Rough figures, taken from calculations and perturbed at random.

For sulfur substituting for oxygen neighboring a lithium interstitial defect (S_{O}–Li_{i}) in monoclinic HfO2 (P21/c, no. 14) (remark: a level of S_O–Li_i may be missing), the binding energy E_b (isolated defects minus complex) for S_{O}⁰ + Li_{i}⁺ → (S_{O}–Li_{i})⁺ expected from approximate DFT-HSE06 is 0.10 eV.
The predicted binding energy E_b (isolated defects minus complex) for N_{O}³⁺ + Zr_{Al}⁺ → (N_{O}–Zr_{Al})⁴⁺ for nitrogen substituting for oxygen neighboring zirconium substituting for aluminum (N_{O}–Zr_{Al}) in alpha-Al2O3 (remark: N_O–Zr_Al(+4) may not be converged; the host may rearrange around N_O–Zr_Al(+4)), using approximate PBE0, is -0.1 eV.
Approximate DFT-HSE06 binding energy E_b (isolated defects minus complex) for Si_{Zn}²⁺ + V_{Zn}⁰ → (Si_{Zn}–V_{Zn})²⁺ for silicon substituting for zinc neighboring a zinc-site vacancy (Si_{Zn}–V_{Zn}) in wurtzite ZnO (P63mc, no. 186): 1.0 eV.
The approximate PBE0 data give the binding energy E_b (isolated defects minus complex) for Ti_{Hf}⁻ + H_{i}⁻ → (Ti_{Hf}–H_{i})²⁻ for titanium substituting for hafnium neighboring a hydrogen interstitial defect (Ti_{Hf}–H_{i}) in ferroelectric orthorhombic HfO2 as about -0.09 eV.
Approximate DFT-HSE06 binding energy E_b (isolated defects minus complex) for n-type limit, E_F = E_c for arsenic at a substitutional site neighboring nitrogen at a substitutional site (As_{Ge}–N_{Ge}) in diamond-cubic Ge (Fd-3m, no. 227): about 1.2 eV.
Result for germanium at a substitutional site neighboring a hydrogen interstitial defect (Ge_{C}–H_{i}) in diamond (C) (remark: Ge_C–H_i(0) is lower with its parts further apart), approximate DFT-HSE06 level, binding energy E_b (isolated defects minus complex) for E_F = E_v + E_g/2: -0.02 eV.
The short answer is that the approximate DFT-HSE06 binding energy E_b (isolated defects minus complex) for F_{O}⁺ + V_{O}⁰ → (F_{O}–V_{O})⁺ for fluorine substituting for oxygen neighboring an oxygen-site vacancy (F_{O}–V_{O}) in wurtzite ZnO (P63mc, no. 186) is about 0.09 eV.
As for phosphorus substituting for silicon neighboring a hydrogen interstitial defect (P_{Si}–H_{i}) in zinc-blende SiGe (an ordered alloy) (remark: P_Si(+1) can rearrange into a lower defect), the binding energy E_b (isolated defects minus complex) for E_F = E_v + E_g/2 with approximate DFT-HSE06 comes out at -0.15 eV.
Evaluating the binding energy E_b (isolated defects minus complex) for K_{Sn}⁻ + K_{Sn}⁻ → (K_{Sn}–K_{Sn})²⁻ for potassium substituting for tin neighboring potassium substituting for tin (K_{Sn}–K_{Sn}) in romarchite (SnO) with approximate DFT-HSE06 gives about -0.68 eV.
Approximate DFT-HSE06 | Si on As's site next to a vacancy of As in cubic BAs (F-43m) (remark: Si_As–v_As(-2) can rearrange into a lower defect; v_As(-1) can rearrange into a lower defect) | binding energy E_b (isolated defects minus complex) for n-type limit, E_F = E_c | about 0.32 eV
Approximate DFT-r2SCAN puts the binding energy E_b (isolated defects minus complex) for S_{O}⁰ + S_{O}⁺ → (S_{O}–S_{O})⁺ for sulfur substituting for oxygen neighboring sulfur substituting for oxygen (S_{O}–S_{O}) in alpha-quartz SiO2 (P3221, no. 154) at 0.45 eV.
System: magnesium substituting for zirconium neighboring a hydrogen interstitial defect (Mg_{Zr}–H_{i}) in monoclinic ZrO2; functional: approximate DFT-r2SCAN; binding energy E_b (isolated defects minus complex) for Mg_{Zr}²⁻ + H_{i}⁺ → (Mg_{Zr}–H_{i})⁻: 1.33 eV.
In the case of Mg on Ti's site next to Mg on Ti's site in tetragonal SrTiO3 (I4/mcm) (remark: sensitive to the host's soft mode; the perfect host can distort, which the reference lacks), the binding energy E_b (isolated defects minus complex) for n-type limit, E_F = E_c from approximate DFT-HSE06 is about -0.5 eV.
With approximate DFT-HSE06, the binding energy E_b (isolated defects minus complex) for Cl_{O}⁺ + Sc_{Zr}⁻ → (Cl_{O}–Sc_{Zr})⁰ for chlorine substituting for oxygen neighboring scandium substituting for zirconium (Cl_{O}–Sc_{Zr}) in monoclinic ZrO2 (P21/c, no. 14) is about 1.2 eV.
The table lists the approximate DFT-HSE06 binding energy E_b (isolated defects minus complex) for Be_{B}⁻ + C_{B}⁺ → (Be_{B}–C_{B})⁰ for Be on B's site next to C on B's site in h-BN (P63/mmc) as 1.3 eV.
In the case of chlorine substituting for oxygen neighboring an aluminum-site vacancy (Cl_{O}–V_{Al}) in alpha-Al2O3 (R-3c, no. 167) (remark: Cl_O–v_Al can rearrange into a lower defect; v_Al can rearrange into a lower defect), the binding energy E_b (isolated defects minus complex) for Cl_{O}⁺ + V_{Al}³⁻ → (Cl_{O}–V_{Al})²⁻ from approximate PBE0 is 2.5 eV.
